| Formula | Space group | Method | Result |
|---|---|---|---|
| YTi$_{2}$Zr | #44 | ML-DFT-r2SCAN | mean sound speed 2.95 km/s |
| C$_{3}$H$_{5}$Br$_{4}$NaO$_{6}$ | #14 | ML-r²SCAN+rVV10 | cohesive energy 3.88 eV/atom |